Surrogate-model predictions

1. monoclinic HfO$_{2}$ (P2$_{1}$/c), substitutional Sn on the Hf site adjacent to substitutional Li on the Hf site: ML-DFT-HSE06 (remark: shallow levels aren't counted) transition level (−3/−5) above E$_{v}$ 5.04 eV
2. α-Al$_{2}$O$_{3}$ (R$\bar{3}$c), O self-interstitial adjacent to substitutional Sn on the Al site: surrogate DFT-HSE06 (remark: shallow levels aren't counted) transition level (−1/−3) above E$_{v}$ 6.43 eV
3. HfZrO$_{4}$ (Pc), substitutional Si on the Hf site adjacent to an O-on-Zr antisite defect, modeled as an ordered alloy: ML-DFT-HSE06 (remark: shallow levels aren't counted) acceptor level (0/−1) above E$_{v}$ 3.22 eV
4. MgO (Fm$\bar{3}$m), K interstitial adjacent to substitutional In on the Mg site: ML-estimated DFT-HSE06 (remark: shallow levels aren't counted) donor level (+1/0) above E$_{v}$ 6.22 eV
5. diamond cubic Si (Fd-3m), Ag on Si's site next to interstitial Cr: estimated DFT-HSE06 (remark: shallow levels aren't counted) donor level (+1/0) above E$_{v}$ 0.41 eV
6. β-Ga2O3 (C2/m), P on Ga's site next to a vacancy of Ga: ML-predicted DFT-HSE06 (remark: shallow levels aren't counted) acceptor level (0/−1) above E$_{v}$ 1.6 eV
7. 4H-SiC (P6$_{3}$mc), substitutional Zr on the Si site adjacent to substitutional O on the C site: ML-DFT-HSE06 (remark: shallow levels aren't counted) double donor level (+2/+1) above E$_{v}$ 1.65 eV
8. wurtzite ZnO, substitutional Sn on the Zn site adjacent to substitutional Ga on the Zn site: ML-estimated DFT-HSE06 (remark: shallow levels aren't counted) double donor level (+2/+1) above E$_{v}$ 2.09 eV
9. rutile (TiO$_{2}$), substitutional Sr on the Ti site adjacent to substitutional Ca on the Ti site: ML-predicted DFT-HSE06 (remark: shallow levels aren't counted) donor level (+1/0) above E$_{v}$ 0.37 eV
10. wurtzite AlN, Ni interstitial adjacent to substitutional Li on the Al site: surrogate DFT-HSE06 (remark: shallow levels aren't counted) double donor level (+2/+1) above E$_{v}$ 0.07 eV
11. monoclinic ZrO$_{2}$ (P2$_{1}$/c), Mn interstitial adjacent to substitutional Ba on the Zr site: ML-estimated DFT-HSE06 (remark: shallow levels aren't counted) double acceptor level (−1/−2) above E$_{v}$ 3.96 eV
12. hexagonal BN, substitutional S on the N site adjacent to substitutional Hf on the B site: estimated DFT-HSE06 (remark: shallow levels aren't counted) donor level (+1/0) above E$_{v}$ 2.96 eV
13. alpha-GaN, gallium divacancy: ML-DFT-HSE06 (remark: shallow levels aren't counted) double acceptor level (−1/−2) above E$_{v}$ 1.7 eV
14. 2H-WSe2 (P63/mmc), Mo on W's site next to interstitial C: ML-estimated DFT-HSE06 (remark: shallow levels aren't counted) double donor level (+2/+1) above E$_{v}$ 0.65 eV
15. cubic CaF$_{2}$, substitutional Te on the F site adjacent to substitutional K on the Ca site: ML-estimated DFT-HSE06 (remark: shallow levels aren't counted) double acceptor level (−1/−2) above E$_{v}$ 5.02 eV
16. C-type Y$_{2}$O$_{3}$, Li interstitial adjacent to substitutional Zn on the Y site: ML-predicted DFT-HSE06 (remark: shallow levels aren't counted) transition level (0/−2) above E$_{v}$ 4.91 eV
17. C (Fd$\bar{3}$m), Ni interstitial adjacent to the H interstitial: ML-estimated DFT-HSE06 (remark: shallow levels aren't counted) acceptor level (0/−1) above E$_{v}$ 4.03 eV
18. low quartz (SiO$_{2}$), K interstitial adjacent to a vacancy on the Si sublattice: ML-estimated DFT-HSE06 (remark: shallow levels aren't counted) acceptor level (0/−1) above E$_{v}$ 3.03 eV
19. HfSiO4 (I41/amd), Ag on Hf's site next to interstitial H: ML-DFT-HSE06 (remark: shallow levels aren't counted) donor level (+1/0) above E$_{v}$ 0.23 eV
20. InGaZnO$_{4}$ (P2/m), substitutional S on the O site adjacent to substitutional Fe on the In site, modeled as an ordered alloy: estimated DFT-HSE06 (remark: shallow levels aren't counted) transition level (+2/0) above E$_{v}$ 1.23 eV